Surrogate-model predictions for real and hypothetical materials:

ML-r²SCAN+D3 run on non-crystalline Ga0.26Si0.08Se0.66 (remark: a learned potential made the glass) finished: estimated bandgap energy with band tails omitted = 1.82 eV
ML-HSE06 run on non-crystalline Al0.55Mg0.27Sc0.18O1.36 (remark: a learned potential made the glass) finished: estimated electronic gap counting tail states = 5.10 eV
ML-HSE06 run on non-crystalline Sc0.41Al0.33Y0.26O1.5 (remark: a learned potential made the glass) finished: estimated electronic gap counting tail states = 5.19 eV
ML-HSE06 run on non-crystalline Ga0.44Se0.56 (remark: a learned potential made the glass) finished: estimated bandgap energy with band tails omitted = 2.59 eV
ML-r²SCAN+D3 run on amorphous Ge25S59Te16 (remark: a learned potential made the glass) finished: estimated bandgap energy with band tails omitted = 1.84 eV
ML-HSE06 run on non-crystalline Ge0.15Sb0.15Se0.7 (remark: a learned potential made the glass) finished: estimated bandgap energy with band tails omitted = 2.07 eV
ML-HSE06 run on non-crystalline Ge0.05Si0.15Se0.52S0.28 (remark: a learned potential made the glass) finished: estimated bandgap energy with band tails omitted = 2.72 eV
ML-r²SCAN+D3 run on non-crystalline Si0.35As0.37Se0.28 (remark: a learned potential made the glass) finished: estimated bandgap energy with band tails omitted = 1.70 eV
ML-HSE06 run on amorphous Si74Sc17Al9 oxide (remark: a learned potential made the glass) finished: estimated electronic gap counting tail states = 5.76 eV
ML-r2SCAN run on non-crystalline scandium silicon oxynitride (Si/(Sc+Si) = 0.49, N/(N+O) = 0.27) (remark: a learned potential made the glass) finished: estimated electronic gap counting tail states = 3.20 eV
ML-r²SCAN+D3 run on non-crystalline As0.11S0.89 (remark: a learned potential made the glass) finished: estimated bandgap energy with band tails omitted = 2.38 eV
ML-HSE06 run on amorphous Si35As23S42 (remark: a learned potential made the glass) finished: estimated bandgap energy with band tails omitted = 2.72 eV
ML-r2SCAN run on amorphous Ti47Se44La9 oxide (remark: a learned potential made the glass) finished: estimated electronic gap counting tail states = 2.76 eV
ML-r²SCAN+D3 run on non-crystalline Ge0.39As0.1Te0.06S0.45 (remark: a learned potential made the glass) finished: estimated bandgap energy with band tails omitted = 1.59 eV
ML-r²SCAN+D3 run on non-crystalline Ge0.16Si0.05Te0.79 (remark: a learned potential made the glass) finished: estimated bandgap energy with band tails omitted = 0.96 eV
ML-r2SCAN run on non-crystalline silicon titanium sodium oxynitride (Ti/(Si+Ti+Na) = 0.2, Na/(Si+Ti+Na) = 0.11, N/(N+O) = 0.4) (remark: a learned potential made the glass) finished: estimated electronic gap counting tail states = 2.00 eV
ML-HSE06 run on amorphous Ge26Se38S36 (remark: a learned potential made the glass) finished: estimated bandgap energy with band tails omitted = 2.69 eV
ML-r2SCAN run on amorphous Al89Sr11 oxide (remark: a learned potential made the glass) finished: estimated electronic gap counting tail states = 4.05 eV
ML-HSE06 run on non-crystalline Mg0.46Al0.41Ta0.13O1.4 (remark: a learned potential made the glass) finished: estimated electronic gap counting tail states = 5.05 eV
ML-HSE06 run on amorphous Si95Mg5 oxynitride with 24% N (remark: a learned potential made the glass) finished: estimated electronic gap counting tail states = 4.79 eV
ML-HSE06 run on non-crystalline Al0.77Si0.19La0.04O1.59 (remark: a learned potential made the glass) finished: estimated electronic gap counting tail states = 5.43 eV
ML-r2SCAN run on non-crystalline Sc0.43Si0.34Al0.23O1.67 (remark: a learned potential made the glass) finished: estimated electronic gap counting tail states = 4.24 eV
ML-r2SCAN run on non-crystalline Si0.52Al0.44Sc0.04O1.76 (remark: a learned potential made the glass) finished: estimated electronic gap counting tail states = 4.45 eV
ML-HSE06 run on non-crystalline silicon tantalum scandium oxynitride (Ta/(Si+Ta+Sc) = 0.3, Sc/(Si+Ta+Sc) = 0.1, N/(N+O) = 0.3) (remark: a learned potential made the glass) finished: estimated electronic gap counting tail states = 3.60 eV
ML-HSE06 run on amorphous Si14Sb15Se71 (remark: a learned potential made the glass) finished: estimated bandgap energy with band tails omitted = 2.12 eV
ML-HSE06 run on non-crystalline aluminum tantalum oxynitride (Ta/(Al+Ta) = 0.19, N/(N+O) = 0.11) (remark: a learned potential made the glass) finished: estimated electronic gap counting tail states = 4.34 eV
ML-HSE06 run on amorphous As39Ge5Si7S38Se11 (remark: a learned potential made the glass) finished: estimated bandgap energy with band tails omitted = 2.45 eV
ML-r2SCAN run on non-crystalline Ge0.68Ti0.22Al0.1O1.95 (remark: a learned potential made the glass) finished: estimated electronic gap counting tail states = 3.42 eV
ML-r²SCAN+D3 run on non-crystalline Ga0.11As0.13S0.76 (remark: a learned potential made the glass) finished: estimated bandgap energy with band tails omitted = 1.76 eV
ML-HSE06 run on non-crystalline scandium germanium oxynitride (Ge/(Sc+Ge) = 0.42, N/(N+O) = 0.36) (remark: a learned potential made the glass) finished: estimated electronic gap counting tail states = 3.80 eV
ML-r²SCAN+D3 run on amorphous As49Sb11Si40 (remark: a learned potential made the glass) finished: estimated bandgap energy with band tails omitted = 1.47 eV
ML-HSE06 run on non-crystalline Lu0.53Sb0.19Se0.28 (remark: a learned potential made the glass) finished: estimated bandgap energy with band tails omitted = 2.58 eV